{"compound": "copper indium sulfide", "space_group": "Cc, #9", "system": "tin replacing indium (SnIn), in the growth that favours it most", "method": "ML-r²SCAN with HSE06 band edges", "remark": "further charges may be stable", "defect formation energy at mid-gap [eV]": 0.4}
{"compound": "CuSn (110) surface", "space_group": "I41/amd, #141", "method": "an ML model of the study of adsorption in HSE06 (starting from r²SCAN's structures)", "HSE06 ΔE_ads(H) [eV]": 0.1}
{"compound": "Sr7NiSn8O24", "space_group": "P4mm, #99", "system": "neutral strontium-site vacancy (VSr), Sr-rich", "method": "ML-DFT (r2SCAN)", "ΔEf [eV]": 9.2}
{"compound": "SiC(110) (F-43m) on top of cubic PbS(110)", "method": "ML-r²SCAN+rVV10 with HSE06 band edges", "VBM of the film relative to the substrate [eV]": -1.0}
{"compound": "CdV2O6", "space_group": "Pbcn", "method": "ML-DFT (r2SCAN)", "total (electronic + ionic) dielectric constant": 24}
{"compound": "C7H7NO4S", "space_group": "P21/c", "system": "interstitial O", "method": "ML-r²SCAN with HSE06 band edges", "remark": "further charges may be stable", "(−/0) charge transition level above the VBM [eV]": 2.6}
{"compound": "PdCu2Au9", "space_group": "P4/mmm, #123", "method": "ML-DFT (r2SCAN)", "Drude plasma frequency [eV]": 7.2}
{"compound": "Ba2CaCu3F14", "space_group": "C2/c, #15", "method": "ML-DFT (r2SCAN)", "effective mass of holes [mₑ]": 22}